{"compound": "CoGaY", "space_group": "Pnma", "method": "ML-DFT (r2SCAN)", "interband ε2 (2 eV)": 19.3}
{"compound": "Bi2CaAg", "space_group": "Cmcm", "method": "ML-DFT (r2SCAN)", "interband ε2 (2 eV)": 8.2}